Properties predicted by machine learning for materials that may not exist

Tb₂Mg₂Ga₃Si₂ (space group Cmce, #64) was studied in ML-r²SCAN, where its absorption of a small sphere in water (700 to 1350 nm) equals 4.22 μm²/μm³. BaScSnPSe₆ (space group Pmn2₁, #31) was studied in ML-r²SCAN + SOC, where its valence spin splitting equals 7.59 meV.